AuCu3-type Sn3U was studied in ML-r2SCAN, where its absorption of a small sphere in water (700 to 1350 nm) equals 3.4 μm²/μm³.
Hf4Pb3Si in P63/mmc, #194 was studied in ML-r2SCAN, where its absorption of a small sphere in water (700 to 1350 nm) equals 4.9 μm²/μm³.
Ge2Ru2Th in I4/mmm, #139 was studied in ML-r2SCAN, where its absorption of a small sphere in water (700 to 1350 nm) equals 7.0 μm²/μm³.
AgMgSb4SnTi12 in Aem2, #39 was studied in ML-r2SCAN, where its absorption of a small sphere in water (700 to 1350 nm) equals 5.1 μm²/μm³.